Machine-learning estimates, not calculations

4H-SiC, Cu–F defect pair (Cu_Si–F_i) by ML-predicted HSE → binding energy Eb (p-type limit, EF = Ev, energy cost of separating the pair) 1.11 eV
monoclinic HfO2, F–Fe defect pair (F_O–Fe_i) by ML-HSE → binding energy Eb (neutral pair from neutral constituents, energy cost of separating the pair) 0.65 eV
theta-Al2O3 (space group C2/m), Be on Al's site next to a vacancy of O by ML-estimated HSE → binding energy Eb (EF = Ev + Eg/2, energy cost of separating the pair) 2.26 eV